rhombohedral Ti3VFe8Mo4O24 (space group R3)
functional: ML-r2SCAN+U
electron effective mass along c: 10.7 m_0

monoclinic K2GeSe2S (space group C2/m)
functional: ML-r2SCAN+rVV10
electron effective mass along c: 0.69 m_0

Fr2ClBr (space group R-3m)
functional: ML-r2SCAN+rVV10
electron effective mass along c: 0.37 m_0

Li2CuP (space group Cmcm)
functional: ML-r²SCAN
electron effective mass along c: 0.257 m_0

orthorhombic MgBe4O5 (space group Cmc2_1)
functional: ML-r2SCAN+U
electron effective mass along c: 0.49 m_0

tetragonal Mg2Ca2Sb2O (space group I4/mmm)
functional: ML-r2SCAN+rVV10
electron effective mass along c: 0.82 m_0

orthorhombic Ta2O5 (space group Pbam)
functional: ML-r²SCAN
electron effective mass along c: 0.57 m_0

orthorhombic In4Se3 (space group Pnnm)
functional: ML-r²SCAN
electron effective mass along c: 0.128 m_0

orthorhombic Y2(CN2)NCl (space group Cmmm)
functional: ML-r²SCAN
electron effective mass along c: 0.73 m_0

rhombohedral Rb10AgGeI8Cl8 (space group R3m)
functional: ML-r2SCAN+U+rVV10
electron effective mass along c: 4.9 m_0

tetragonal LiSb2 (space group P4_32_12)
functional: ML-r²SCAN
electron effective mass along c: 0.57 m_0

Si2SnAs2SeO8 (space group P212121)
functional: ML-r²SCAN
electron effective mass along c: 3.7 m_0

orthorhombic K2PtOS (space group Imm2)
functional: ML-r2SCAN+rVV10
electron effective mass along c: 2.70 m_0

trigonal KMgIrF6 (space group P-31c)
functional: ML-r2SCAN+rVV10
electron effective mass along c: 21.0 m_0

hexagonal KZn4VO7 (space group P6_3mc)
functional: ML-r²SCAN
electron effective mass along c: 4.4 m_0

tetragonal ordered SrTe0.5S0.5 (space group P4/mmm)
functional: ML-r2SCAN+rVV10
electron effective mass along c: 0.46 m_0

orthorhombic (SH4)2HPO4 (space group Cmc2_1)
functional: ML-r2SCAN+rVV10
electron effective mass along c: 0.87 m_0

tetragonal LiGeBS4 (space group I-4)
functional: ML-r²SCAN
electron effective mass along c: 0.88 m_0

rhombohedral NiPoF6 (space group R-3)
functional: ML-r²SCAN
electron effective mass along c: 1.86 m_0

tetragonal Nb9Br2O21F (space group P4mm)
functional: ML-r²SCAN
electron effective mass along c: 1.09 m_0

tetragonal K2Ca(HF2)4 (space group P4/nnc)
functional: ML-r²SCAN
electron effective mass along c: 0.63 m_0

tetragonal Cs3Mn2F7 (space group I4/mmm)
functional: ML-r2SCAN+U
electron effective mass along c: 0.49 m_0

monoclinic Ba6LiTi2Co3O16 (space group P2/c)
functional: ML-r2SCAN+U
electron effective mass along c: 18.0 m_0

Ag4SiSe4 (space group Pnma)
functional: ML-r²SCAN
electron effective mass along c: 0.170 m_0